Formula	Symmetry	Functional	Remark	Estimated electronic band gap [eV]
Zr3CNS	P-3m1, No. 164	ML-DFT-r2SCAN	-	0.0
Nd2IrCu	P21/m, No. 11	ML-DFT-r2SCAN	4f levels left out	0.0
Ga4GeRuF12	P-3m1, No. 164	ML-r²SCAN+rVV10	-	1.4
Ga5Si7Ni6Te3	C2/m, No. 12	ML-DFT-r2SCAN	-	0.0